Estimated by a model fitted to DFT

Cu3Au(111) on HfSi2(111) (C49 structure) by ML-predicted r2SCAN+rVV10 (remark: this method has passed no lab check, and failed one on pairs that react) => ideal work of separation (W<sub>sep</sub>) 2.67 J m⁻²
P6/mmm TiB2(0001) on P-4m2 CdZnTe2(100) [zincblende (110)] by ML-predicted r2SCAN+rVV10 (remark: this method failed a lab check: work of separation) => separation work 2.47 J m⁻²